Estimates, from a fitted model

For each compound: ML-estimated lattice parameter a [ångströms]; ML-estimated volume per atom V₀ [Å^3]; ML-estimated shear modulus [GPa]
P$\bar{3}$m1 MgSc$_2$C$_2$: 3.594 13.9 75
Fm$\bar{3}$m Cd$_2$YTaO$_6$: 7.25 13.1 66
R$\bar{3}$ BaNi$_2$P$_2$Se$_8$: 7.80 24 17.2
Ia$\bar{3}$ MnW$_3$O$_8$: 6.72 11.3 77
Fd-3m Fe3C3N: 7.26 9.0 95
P4/mbm Cu(ORh)$_2$: 5.065 11.6 49.3
P3$_1$ Cu$_2$SnGeS$_4$: 5.664 20 27.3
P-62m Hf6Y2Fe: 8.38 23 37.1
P6$_3$/m RhB$_3$C$_{15}$Na$_9$F$_{15}$: 9.95 13.9 10.5
R-3m Ca2Ho3Sb3O14: 8.58 12.7 83
I4/mmm SrSm$_2$Ga$_2$O$_7$: 4.066 12.4 86
Fm-3m Li6Mg2Os: 8.18 17.3 17.8
CsZn₀.₉₉Cu₀.₀₁VF₆ (Fd3̄m, cubic): 9.72 15.4 22.6
P-62m ScPdP: 6.88 15.7 70
Im$\bar{3}$ Ba$_{0.92}$Os$_{3.5}$Ir$_{0.5}$Sb$_{12.04}$: 9.81 24 58
P-3m1 Ca₃CeBi₂: 4.863 33 22.7